Machine-learning estimates, not calculations

[ML-predicted r2SCAN+rVV10] hexagonal WN (0001) with a CsCl-type TmTl (110) overlayer: W_sep = 4.05 J m-2
[ML-predicted r2SCAN+rVV10] bcc Na (110) with a η′-Cu6Sn5 (100) overlayer: W_sep = 1.24 J m-2